Ti3Fe5P4O21 [P6_3/mmc] by ML-r2SCAN + SOC => r2SCAN gap with the coupling 0.64 eV
LiTaO3 [R3c], substitutional nickel on the tantalum site by ML-r2SCAN, against HSE06's band edges => defect's deepest level, from the nearer band edge 2.01 eV
LuTi2InN [P4/mmm] by ML-r²SCAN => interband ε2 (0.75 eV) 26.9
Ruddlesden-Popper Ba4Zr3S10 [I4/mmm] by ML-r2SCAN and r2SCAN+rVV10 => highest polar longitudinal frequency 437 cm-1
SrGe2O5(110) slab [P-1] by ML-r²SCAN => tensile surface stress averaged over directions 1.94 N/m
amorphous arsenic-antimony-tellurium-selenium (5 at.% As, 20 at.% Sb, 67 at.% Te and 8 at.% Se) by ML-r2SCAN+rVV10 (remark: a learned potential made the glass) => mean bond length 2.831 Å
Li4Lu2SeS4 [P-1] by ML-r²SCAN => vibrational free energy (100 K) 37.6 meV/atom
HfZn2Bi [P4/mmm] by ML-r²SCAN => elastic constant (C66) 50.4 GPa
NbPdP [Pnma] by ML-r²SCAN => interband ε2 (2 eV) 20.4
Zr6TiAu [I4/mmm] by ML-r²SCAN => Debye temperature 265 K
Ni5Al3Ge2 [Cmcm], neutral vacant germanium site by ML-r²SCAN => change of the net moment by a vacancy 0.001 μB
Ca16Ac7In15Ag3Ge11 [P6/mmm] by ML-r²SCAN => sunlight absorbed by an opaque piece 46.9 %